Estimates from a network trained on simulations:

When Mg₂Ir₃Zn₃ (space group Pmm2) is calculated with ML-r²SCAN, the predicted electronic band gap is 0.00 eV.
When Ga₂AsS(102) surface (space group P4/mmm) is calculated with ML-r²SCAN, the surface formation energy is 0.30 J/m².
We ran ML-r²SCAN on the (211) surface of La2Al7V12Ni (space group I-43m) and found that its workfunction is 3.66 eV.
We ran ML-r²SCAN on Sc3ErS (space group Pnma) and found that its r2SCAN plasma frequency is 1.63 eV.
When O dissolved in Co at 750 K is calculated with ML-r²SCAN, the GB segregation free energy is -1.01 eV.
When Y₅Ni₂Sb(001) surface (space group I4/mcm) is calculated with ML-r²SCAN+rVV10, the workfunction is 3.80 eV.
When AcRh₂Mn₂(112) surface (space group P4/nmm) is calculated with ML-r²SCAN, the surface formation energy is 1.35 J/m².
We ran ML-r²SCAN with HSE06 band edges on the polonium vacancy in RbScPo₂ (space group R3̄m) (remark: further charges may be stable) and found that its trap level Et − Ev (0/−) is 1.20 eV.
When Ba₄Y₂Ni₅CrO₁₄ (space group Cmmm) is calculated with ML-r²SCAN+U, the elastic shear modulus is 70 GPa.
We ran ML-r²SCAN on the Al_Ru + Ru_Al antisite pair in Ru₅Al₆ (space group Immm) (charge: 0) and found that its E_f (close antisite pair) is 1.39 eV.
We ran ML-HSE06 with spin–orbit coupling on the Al₀.₀₆₂₅Ga₀.₉₃₇₅As₀.₄₃₇₅Sb₀.₅₆₂₅/Cd₀.₀₆₂₅Mg₀.₉₃₇₅Se₀.₉₃₇₅Te₀.₀₆₂₅ heterojunction, pseudomorphic on InP(001) (remark: this method failed a lab check) and found that its CBO (Cd₀.₀₆₂₅Mg₀.₉₃₇₅Se₀.₉₃₇₅Te₀.₀₆₂₅ relative to Al₀.₀₆₂₅Ga₀.₉₃₇₅As₀.₄₃₇₅Sb₀.₅₆₂₅) is 0.30 eV.
We ran ML-HSE06 on F vacancy in TlBaF5 (space group C2/c) (remark: further charges may be stable) and found that its trap level Et − Ev (+/0) is 3.96 eV.
When amorphous Hf₁₈.₁Mg₆.₈Nb₅.₅P₃.₇O₆₅.₉ is calculated with ML-r²SCAN with HSE06's shift (remark: a learned potential made the glass; this method failed a lab check), the predicted E_Tauc is 4.54 eV.
We ran ML-r²SCAN+rVV10 on Pm-3m YZn(111) on Pm-3m TiRu(110) (remark: this method failed a lab check) and found that its work of separation per unit area is 3.26 J/m².
We ran ML-r²SCAN on a neutral Cr vacancy in Cr3Ni2N (space group P4132) (Cr-rich) and found that its formation energy is 1.82 eV.
When SrMgPtAg (space group R3m) is calculated with ML-r²SCAN, the formation energy from the elements is -0.55 eV per atom.
When Sb₂Te₂Se(0001) (R3̄m) grown on strontium yttrium oxide (001) (Pnma) is calculated with ML-r²SCAN+rVV10 (remark: this method failed a lab check), the work of separation per unit area is 0.40 J/m².
We ran ML-r²SCAN on Ba3H5Br (space group Cmcm) and found that its bulk modulus K is 29.6 GPa.
We ran an ML model of a dielectric-dependent hybrid with spin–orbit coupling on the lead titanate/strontium germanate heterojunction, pseudomorphic on K₀.₅Ag₀.₅NbO₃(001) (remark: this method failed a lab check) and found that its CBO (SrGeO₃ relative to PbTiO₃) is -1.36 eV.
We ran ML-r²SCAN+U on Na4UMo4O16 (space group P-3m1) and found that its conduction-band effective mass is 7.5 m_e.
When RuRh₃In₄(310) surface (space group Im3̄m) is calculated with ML-r²SCAN, the workfunction is 4.38 eV.
We ran ML-r²SCAN+U+rVV10 on Cs₂SrCaBr₆ (space group I4̄3m) and found that its bulk modulus K is 20.5 GPa.
When Cs₂Cr₃O₈(RuO₃)₂ (space group P2/m) is calculated with ML-HSE06, the electronic contribution to the dielectric constant is 4.21.
When Ca₂YSbO₆ (space group C2/c) is calculated with ML-r²SCAN+rVV10, the formation energy from the elements is -2.97 eV per atom.